Machine-learning estimates, not calculations

formula; theory; work of separation [J m⁻²]
Fd-3m Ca2Ta2O7(110) on R-3m RbSmO2(10-14); ML-predicted r2SCAN+rVV10; 0.9